Approximate values from a learned model for known or invented materials (not calculations).

ML-RPBE run on Nb2V2SnMo2Ir(310) surface (Cmme) finished: RPBE ΔE_ads(*H) = -0.84 eV